# Neural-network predictions

ML-r2SCAN meta-GGA gives the Mo–Pd antisite pair in MoPdP8 [P-31c, #163] (charge: 0) a close anti-site pair energy of 3.10 eV.
ML-r2SCAN+rVV10 predicts that a PrB6(111)/t-HfO2(001) stack (remark: this method failed a lab check) has an ideal work of separation (W_sep) of 1.11 J/m².